Estimates, from a fitted model

# ML-estimated formation enthalpy [eV/atom]; ML-estimated coefficient of thermal expansion [10⁻⁶/K]; ML-estimated room-temperature thermal conductivity [W/(m K)]; ML-estimated average volume per atom [Å³/atom]
Li0.8Mg0.2: -0.02, 41.1, 66, 21.7
BaTaC2: -0.30, 7.3, 13, 18.43
DyBr4: -1.8, 28.4, 0.9, 34.2
SrLuBO4: -3.4, 8.1, 3.0, 12.93
Ga3CoO6: -2.0, 7.8, 6.4, 10.13
RbIF2: -2.0, 40.3, 1.0, 24.0
Sr2Tb3Br4Cl9: -2.6, 24.4, 0.68, 26.8
Al2Ge3Te5: -0.34, 13.0, 1.6, 29.2
Re0.96W0.04B2: -0.44, 4.5, 77, 9.06
rhombohedral Cs7NbS6O24 (#148): -2.0, 27.3, 1.2, 18.88
Co2GeIr: -0.18, 11.1, 15, 12.34
Cr3Ni7: 0.01, 12.4, 33, 11.20
Er3GaBr12: -1.9, 25.0, 0.67, 32.8
Pb0.64Sn0.36Se: -0.47, 20.3, 1.4, 28.2
Na2Sb3PtBr9Cl4: -0.9, 30.6, 0.45, 30.6
SnAsI5: -0.31, 29.1, 0.40, 40.8